Estimates only: a machine-learned model predicted what each named method would give, and no value below is a calculation or measurement. Some random noise has been added.

Property: binding energy (cost of moving the two defects far apart, all species neutral); system: monolayer MoTe2 with carbon at a site normally held by Mo sitting right next to the F_Mo substitutional defect; surrogate HSE value: about 1.55 eV.
For a system consisting of a vacancy of O next to Si on O's site in alpha-quartz GeO2 (P3121), the surrogate HSE binding energy Eb for neutral pair from neutral constituents (positive = bound) is 3.0 eV.
We report the surrogate HSE E_bind for neutral defects (positive if bound) for the Mn–vacancy complex (Mn_Al–V_Al) in rhombohedral LaAlO3 (R-3c) as 1.14 eV.
For a system consisting of a tantalum-on-beryllium substitution adjacent to a copper-on-beryllium substitution in wurtzite beryllium monoxide, the surrogate HSE pair binding energy (energy released on pairing) for neutral defects is 7.42 eV.
The binding energy (positive if they attract) (between neutral defects) obtained with surrogate HSE for Cl on O's site next to Sn on Si's site in ZrSiO4 (I41/amd) is 1.6 eV.
Method: surrogate HSE; property: binding energy (positive if they attract) (between neutral defects); structure: the complex formed by the Ta interstitial and a Co-for-Sr substitution in tetragonal strontium titanium oxide; value: 5.3 eV.
For the Co–N complex (Co$_\text{i}$–N$_\text{i}$) in anatase titania, surrogate HSE gives the complex binding energy (neutral defects, positive means attraction) as 3.50 eV.
With surrogate HSE, the pairing energy (> 0 is attractive) for neutral pair from neutral constituents for a complex of silver in an interstitial position and an antimony substitutional on oxygen in theta-aluminum(III) oxide is 3.3 eV.
We report the surrogate HSE binding energy (positive if they attract) (between neutral defects) for Sn_Ce-As_O in ceria (CeO2) as 3.12 eV.
With exchange and correlation described by surrogate HSE, the binding energy (positive if they attract) (between neutral defects) for F in an interstitial position paired with Ni in an interstitial position in zinc-blende gallium phosphide (F-43m, no. 216) is 1.37 eV.
Checked the surrogate HSE binding energy (drop in energy from two distant neutral defects to one neutral pair) for lithium on the Te sublattice immediately neighbouring one ruthenium atom in place of a host Te atom in monolayer MoTe2 and got 0.8 eV.
The binding energy of the complex (neutral defects, energy released on pairing) for the Cu$_{Al}$-Ti$_{i}$ associate in rhombohedral perovskite AlLaO$_3$, according to surrogate HSE, is 8.4 eV.
The surrogate HSE number for the pair binding energy for neutral defects (energy cost of separating the pair) of vanadium on Ga's site next to interstitial Li in InGaZnO4 (P2/m, an ordered alloy) is 0.28 eV.
The pairing energy for neutral defects (isolated defects minus complex) that surrogate HSE assigns to the Ba_N–Li_i pair in sinoite (disilicon dinitride oxide) is about 3.13 eV.
The pair binding energy (positive = bound) for neutral pair from neutral constituents obtained with surrogate HSE for fluorine substituting for oxygen neighboring silicon substituting for oxygen in beta-gallium sesquioxide is 0.7 eV.
The table lists the surrogate HSE binding energy (positive if they attract) (between neutral defects) for F on Sb's site next to Fe on Ga's site in zinc-blende GaSb (F-43m) as about 0.7 eV.
